A fitted model's guesses for known or invented materials

* CaMg2Sb2(0001) on top of BAs(111)B: ML-r²SCAN+rVV10 with HSE06 band edges VBO (CaMg2Sb2 relative to BAs) -0.3 eV
* Sr2Pt3Ir2B4 (F222): ML-r2SCAN predicted VBM–CBM gap 0.0 eV